Output of a DFT surrogate for known or invented materials (not simulated directly)

Formula	Space group	Functional	Plasma frequency [eV]
GaTi2YN	P3m1	ML-r2SCAN	2.65